Surrogate-model predictions for materials that may not exist:

We ran ML-hybrid DFT (HSE06) on TlRb2YCl4 (No. 10) and found that its predicted energy gap is 0.9 eV.

When YSnSe2 (C2/m) is calculated with ML-hybrid DFT (HSE06), the predicted energy gap is 0.0 eV.